| Compound | Space group | Method | Estimated least direct gap with spin-orbit coupling [eV] |
|---|---|---|---|
| Mg₄ZnCd₂GeS₉ | P-1 | ML-r2SCAN | 2.67 |
| Y₃Ag₃GeS₈ | R-3m | ML-HSE06 | 0.93 |